Estimates, from a fitted model

For each compound: ML-estimated a lattice parameter [angstroms]; ML-estimated Debye θ [K]; ML-estimated Youngs modulus [gigapascals]; ML-estimated bulk modulus [GPa]; ML-estimated ΔH_f [eV/atom]
GdNi9Si4 (I4/mcm, #140) = 8.11, 399, 195, 173, -0.57
Ag17Yb2 (R-3m, #166) = 9.05, 206, 79, 90, -0.13
Pd2SmSn (Fm-3m, #225) = 6.76, 196, 65, 105, -0.91
SrAl5.85Ag0.15P2 (P4/mmm, #123) = 7.27, 395, 92, 66, -0.43
F4Ta3 (I4/mmm, #139) = 7.12, 267, 117, 103, -1.99
CaKO6Sc3 (R3, #146) = 7.37, 579, 176, 124, -3.50
Fe0.85Al0.15Sn (P6/mmm) = 5.475, 332, 146, 108, -0.06
GdP12Rh4 (Im-3, #204) = 8.47, 487, 225, 164, -0.73
Ru4Si6Tb (I-42m, #121) = 6.85, 466, 245, 191, -0.68
KMn3O9Si2 (P6_3/mmc, #194) = 6.84, 492, 121, 89, -2.55
Mn2.76Sr0.24RhN0.75 (Pm-3m, #221) = 5.053, 396, 196, 137, -0.40
CMo3Ni2 (P4_132, #213) = 7.28, 486, 333, 314, -0.13
Sb2NbCo (P4/nmm) = 4.815, 317, 172, 112, -0.31
Tl2MnGeO4 (I-42m) = 7.92, 219, 50, 52, -1.51
F4KTb (I4_1/a, #88) = 5.834, 324, 68, 58, -3.99
HoKO2 (R-3m, #166) = 3.450, 400, 138, 87, -3.10
KAgS (P4/nmm) = 4.420, 230, 42.7, 33.7, -0.78
IrNiS6Sr2 (Fm-3m, #225) = 8.51, 247, 67, 69, -1.10
La2O7Pt2 (Fd-3m, #227) = 10.12, 395, 192, 182, -2.19
SrFe2As1.67P0.33 (I4/mmm, #139) = 3.930, 286, 102, 69, -0.65
Ge2Cl2O3 (R-3) = 10.31, 224, 29.3, 17.8, -1.60
InAgS1.99O0.01 (I-42d, #122) = 5.854, 204, 42.4, 53, -0.53
CeCo3Yb4 (I4/mcm, #140) = 8.69, 158, 47.5, 49.6, -0.16
Ca2K2O12Se3 (P2_13, #198) = 8.71, 323, 52, 37.9, -1.80
AlITe (P4/nmm, #129) = 5.834, 138, 20.1, 14.6, -0.72
Br4HoLi (P3_1, #144) = 7.73, 155, 23.1, 18.4, -2.03
CsF6GaNi (Fd-3m, #227) = 9.80, 322, 70, 54, -2.78
ClHZr (R-3m, #166) = 3.328, 316, 73, 44.8, -1.35
Mo4O16P2Sr (I-42m, #121) = 7.87, 389, 86, 56, -2.29
CdBi2Pt6 (P-62m) = 6.72, 176, 118, 162, -0.21
Mo0.98Hf0.02O2 (I4_1/amd, #141) = 4.662, 576, 244, 238, -2.08
Na2CaPd3 (P63/mmc) = 5.845, 255, 69, 63, -0.38